1. amorphous Ge30Te48S22: ML-r2SCAN+rVV10 (remark: a learned potential made the glass) mass per unit volume 4.69 g/cm3
2. a-Si33.2La7.8O20.6N38.3: ML-r2SCAN+rVV10 (remark: a learned potential made the glass) mass per unit volume 3.77 g/cm3
3. amorphous Co81B15Si4: ML-r2SCAN meta-GGA (remark: a learned potential made the glass) mass per unit volume 8.33 g/cm3
4. a-Se-S-As (17 at.% S and 7 at.% As, balance Se): ML-r2SCAN+rVV10 (remark: a learned potential made the glass) mass per unit volume 3.87 g/cm3
5. amorphous Hf71Sr29 oxide: ML-r2SCAN+rVV10 (remark: a learned potential made the glass) mass per unit volume 7.87 g/cm3
6. a-As-Te-Se-Pb (27 at.% Te, 25 at.% Se and 10 at.% Pb, balance As): ML-r2SCAN+rVV10 (remark: a learned potential made the glass) mass per unit volume 5.31 g/cm3
7. Ni-Fe-Co-Nb metallic glass (30 at.% Fe, 28 at.% Co and 6 at.% Nb, balance Ni): ML-r2SCAN meta-GGA (remark: a learned potential made the glass) mass per unit volume 8.55 g/cm3
8. a-Pb-P-O (cation ratio Pb:P = 89:11): ML-r2SCAN+rVV10 (remark: a learned potential made the glass) mass per unit volume 7.72 g/cm3
9. amorphous Y61Hf25In14 oxynitride with 65% N: ML-r2SCAN+rVV10 (remark: a learned potential made the glass) mass per unit volume 6.50 g/cm3
10. amorphous Ca70Fe16La14 oxide: ML-r2SCAN+rVV10 (remark: a learned potential made the glass) mass per unit volume 3.84 g/cm3
11. amorphous Ti41Zr48Pd11: ML-r2SCAN meta-GGA (remark: a learned potential made the glass) mass per unit volume 6.26 g/cm3
12. amorphous Bi69Ti15Nb10W6 oxide: ML-r2SCAN+rVV10 (remark: a learned potential made the glass) mass per unit volume 7.57 g/cm3